{"formula": "In₀.₅₆₂₅Ga₀.₄₃₇₅As₀.₅P₀.₅/In₀.₅Ga₀.₅As₀.₇₅P₀.₂₅ on a (001) InP substrate", "xc": "ML-HSE06+SOC", "remark": "this method failed a lab check", "valence band discontinuity ΔE_v (positive if higher in In₀.₅₆₂₅Ga₀.₄₃₇₅As₀.₅P₀.₅) [eV]": -0.08}
{"formula": "Si0.0625Ge0.9375/Si0.84375Ge0.15625 on Si(001)", "xc": "ML-HSE06+SOC", "remark": "this method failed a lab check", "valence band discontinuity ΔE_v (positive if higher in Si₀.₀₆₂₅Ge₀.₉₃₇₅) [eV]": 0.82}
{"formula": "GaSb₀.₆₈₇₅As₀.₃₁₂₅/In₀.₃₁₂₅Al₀.₆₈₇₅As₀.₃₁₂₅Sb₀.₆₈₇₅ on a (001) GaSb substrate", "xc": "ML-HSE06+SOC", "remark": "this method failed a lab check", "valence band discontinuity ΔE_v (positive if higher in GaAs₀.₃₁₂₅Sb₀.₆₈₇₅) [eV]": 0.37}
{"formula": "InP/In₀.₃₁₂₅Al₀.₅Ga₀.₁₈₇₅As on a (001) GaAs substrate", "xc": "ML-HSE06+SOC", "remark": "this method failed a lab check", "valence band discontinuity ΔE_v (positive if higher in InP) [eV]": -0.15}
{"formula": "Ga₀.₅In₀.₅As/Hg₀.₃₁₂₅Cd₀.₆₈₇₅S₀.₀₆₂₅Te₀.₉₃₇₅ on a (001) CdTe substrate", "xc": "ML-HSE06+SOC", "remark": "this method failed a lab check", "valence band discontinuity ΔE_v (positive if higher in In₀.₅Ga₀.₅As) [eV]": 0.32}
{"formula": "Al₀.₅₆₂₅Ga₀.₄₃₇₅As₀.₆₈₇₅Sb₀.₃₁₂₅/GaAs on a (001) GaAs substrate", "xc": "ML-HSE06+SOC", "remark": "this method failed a lab check", "valence band discontinuity ΔE_v (positive if higher in Al₀.₅₆₂₅Ga₀.₄₃₇₅As₀.₆₈₇₅Sb₀.₃₁₂₅) [eV]": 0.23}
{"formula": "MgS0.4375Se0.375Te0.1875/CdS0.5625Se0.4375 on Zn0.625Cd0.375Se(001)", "xc": "ML-HSE06+SOC", "remark": "this method failed a lab check", "valence band discontinuity ΔE_v (positive if higher in MgS₀.₄₃₇₅Se₀.₃₇₅Te₀.₁₈₇₅) [eV]": -0.08}
{"formula": "CdSe/AlSb on a (001) InP substrate", "xc": "ML-HSE06+SOC", "remark": "this method failed a lab check", "valence band discontinuity ΔE_v (positive if higher in CdSe) [eV]": -1.30}